A fitted model's guesses for real and hypothetical materials.

We ran ML-DFT (r2SCAN) on LiBe3BO5 in P21 (absolute temperature 300 K) and found that its isotopically pure lattice thermal conductivity is 51 W/(m K).
When amorphous Sb19Ge7Se74 is calculated with ML-r2SCAN+D3 (remark: a learned potential made the glass), the formation energy is -0.08 eV/atom.
We ran an ML model of a dielectric-dependent hybrid+SOC on the β-Ga2O3/β-Al1.5Ga0.5O3 heterojunction on a (001) β-AlGaO3 substrate (remark: this method failed a lab check) and found that its electron barrier from the first layer into the second is 1.40 eV.
We ran ML-r2SCAN+rVV10 on the tetragonal Mo5Si3(110)/orthorhombic SrZrO3(010) interface (remark: this method failed a lab check) and found that its work of separation is 1.80 J/m².
When RbAuO2 in Pmmm is calculated with ML-DFT (r2SCAN), the predicted band gap is 1.52 eV.
When substitutional germanium on the arsenic site in Ba3As4 in Fdd2 is calculated with ML-r2SCAN+rVV10 with HSE06 band edges (remark: further charges may be stable), the transition level above valence band (0/-1) is 0.64 eV.
When Sn on In's site in Cd2InGaS4 in I-42m is calculated with ML-r2SCAN with HSE06 band edges (remark: further charges may be stable), the transition level above valence band (+1/0) is 1.30 eV.
When MnIn6Bi2 in Amm2 is calculated with ML-r2SCAN+rVV10, quasi-harmonic to first order, the mean linear thermal expansion at 300 K by r2SCAN is 20.4 10⁻⁶/K.